Estimates for ideal, clean interfaces

Crystal & Functional & Remark & Result \\
\hline
cubic YNi₂ (111) on a cubic PdCu₃ (111) substrate & ML-predicted r2SCAN+rVV10 & - & interface separation energy 3.37 J/m^2 \\
Be (0001) on a BaSO₄ (100) substrate & ML-predicted r2SCAN+rVV10 & this method failed a lab check: a work of adhesion's change between two substrates & work of interfacial separation per unit area 0.54 J/m^2 \\
Pm-3n V3Si(110) on Im-3 IrP3(110) & ML-predicted r2SCAN+rVV10 & this method failed a lab check: work of separation & interface separation energy 4.77 J/m^2 \\
rhombohedral Bi (011̄2) on an orthorhombic BaI₂ (100) substrate & ML-predicted r2SCAN+rVV10 & this method failed a lab check: work of separation & interface separation energy 0.21 J/m^2 \\
TiN(001) on SrMoO4(112) (scheelite structure) & ML-predicted r2SCAN+rVV10 & this method failed a lab check: a work of adhesion's change between two substrates & work of interfacial separation per unit area 0.75 J/m^2 \\
P63/mmc Ru(10-10) on I4/mcm Ta2B(211) & ML-predicted r2SCAN+rVV10 & - & interface separation energy 5.98 J/m^2 \\
P4/mmm MnPt(001) on R-3m RbErS2(0001) & ML-predicted r2SCAN+rVV10 & this method failed a lab check: work of separation & interface separation energy 0.37 J/m^2 \\
cubic Pt (110) on a tetragonal InGaP₂ (112) [zincblende (110)] substrate & ML-predicted r2SCAN+rVV10 & this method failed a lab check: work of separation & interface separation energy 3.6 J/m^2 \\